crystal & functional & remark & energy of formation [eV/atom] \\
\hline
amorphous Ge38Si21S41 & ML-r2SCAN+D3 & a learned potential made the glass & -0.2 \\
a-Ge–Sc–Sr–O–N (21.6 at.% Ge, 11.2 at.% Sc, 4.5 at.% Sr, 58.9 at.% O and 3.8 at.% N) & ML-r2SCAN & a learned potential made the glass & -2.6 \\
a-Si–Sc–La–O–N (24.2 at.% Si, 8.6 at.% Sc, 4.5 at.% La, 52.8 at.% O and 10.1 at.% N) & ML-r2SCAN & a learned potential made the glass & -2.9 \\
a-Si–Sr–Ti–Ta–O–N (20.4 at.% Si, 10 at.% Sr, 5 at.% Ti, 3.1 at.% Ta, 47.3 at.% O and 14.1 at.% N) & ML-r2SCAN & a learned potential made the glass & -2.6 \\